Surrogate-model predictions

a Hf₅Al₃N(0001)/NbAu₂(10-10) junction was studied in ML-estimated r2SCAN+rVV10, where its interface separation energy equals 4.18 J/m². a ZrTe₃(001)/AlAs(110) junction was studied in ML-estimated r2SCAN+rVV10 (remark: this method failed a lab check: work of separation), where its interface separation energy equals 0.42 J/m². Within ML-estimated r2SCAN+rVV10, a Sb(0001) coating on V-terminated A15-structured V₃Si(001) (remark: this method has passed no lab check, and failed one on pairs that react) is found to have a work of interfacial separation per unit area of 2.2 J/m². Within ML-estimated r2SCAN+rVV10, a Bi(01-15)/TiTc(100) junction is found to have an interface separation energy of 2.48 J/m². Within ML-estimated r2SCAN+rVV10, a Gd₃BiO₃(20-1)/CaF₂(111) junction is found to have an interface separation energy of 0.96 J/m². Within ML-estimated r2SCAN+rVV10, a Sr₃Ti₂O₇(001)/PdF₄(010) junction is found to have an interface separation energy of 1.61 J/m². Within ML-estimated r2SCAN+rVV10, Ia-3 In2O3(110) on R-3m B6P(10-11) is found to have an interface separation energy of 2.75 J/m². an Al₃Sc(111) coating on Si-terminated X1 oxyorthosilicate-structured La₂SiO₅(010) was studied in ML-estimated r2SCAN+rVV10 (remark: this method failed a lab check: a work of adhesion's change between two substrates), where its work of interfacial separation per unit area equals 0.97 J/m². a KHgF₃(110)/YNiBi(100) junction was studied in ML-estimated r2SCAN+rVV10, where its interface separation energy equals 2.81 J/m². Within ML-estimated r2SCAN+rVV10, a GaF₃(0001)/SiO₂(101) [I-42d] junction is found to have an interface separation energy of 1.45 J/m². a NbRh₃(110)/Ga₂Se₃(010) junction was studied in ML-estimated r2SCAN+rVV10 (remark: this method failed a lab check: work of separation), where its interface separation energy equals 2.83 J/m². a HfB₂(11-20)/Pb(100) junction was studied in ML-estimated r2SCAN+rVV10, where its interface separation energy equals 2.03 J/m². a Ba₃SnO(100)/Fe₄N(100) junction was studied in ML-estimated r2SCAN+rVV10, where its interface separation energy equals 1.85 J/m². a TiSe₂(0001)/K₃OI(100) junction was studied in ML-estimated r2SCAN+rVV10 (remark: this method failed a lab check: work of separation), where its interface separation energy equals 0.65 J/m². Within ML-estimated r2SCAN+rVV10, a NbSi₂(10-10)/NbIr(101) junction is found to have an interface separation energy of 4.1 J/m². a PrH₂(111)/Sr₂PdO₃(101) junction was studied in ML-estimated r2SCAN+rVV10 (remark: this method failed a lab check: work of separation), where its interface separation energy equals 1 J/m². Within ML-estimated r2SCAN+rVV10, a ScB₂(10-11)/Er(10-10) junction is found to have an interface separation energy of 2.87 J/m². Within ML-estimated r2SCAN+rVV10, an Ag(111)/MgCl₂(0001) junction (remark: this method failed a lab check: work of separation) is found to have an interface separation energy of 0.31 J/m². Within ML-estimated r2SCAN+rVV10, a LaMg₃(100)/SnSb₂Te₄(0001) junction (remark: this method failed a lab check: work of separation) is found to have an interface separation energy of 1.92 J/m². Within ML-estimated r2SCAN+rVV10, an AuZn(110)/Sc₂Si₂O₇(110) junction (remark: this method failed a lab check: work of separation) is found to have an interface separation energy of 0.66 J/m². Within ML-estimated r2SCAN+rVV10, R-3m Ti5Al2C3(0001) on R-3 ZnTiO3(0001) (remark: this method failed a lab check: work of separation) is found to have an interface separation energy of 3.29 J/m². Within ML-estimated r2SCAN+rVV10, Fm-3m ZrB12(110) on R-3c GaF3(01-12) (remark: this method failed a lab check: work of separation) is found to have an interface separation energy of 1.2 J/m². Within ML-estimated r2SCAN+rVV10, a LiI(111)/WS₂(0001) junction is found to have an interface separation energy of 0.28 J/m². Within ML-estimated r2SCAN+rVV10, a Co₂FeAl(110)/Bi₂Te₃(0001) junction (remark: this method failed a lab check: work of separation) is found to have an interface separation energy of 1.09 J/m².